Machine-learning estimates, not calculations

Compound; Space group; Case; Functional; Result
zircon (ZrSiO4); -; Ta(Si)-Li(Zr) complex; ML-estimated HSE06; pair binding energy (positive = bound) for (Li(Zr)–Ta(Si))^+1 from Li(Zr)^0 + Ta(Si)^+1 0.69 eV
rutile SnO2; P42/mnm; Ag on Sn's site next to interstitial H; ML-predicted HSE06; pair binding energy (positive = bound) for neutral defects 3.02 eV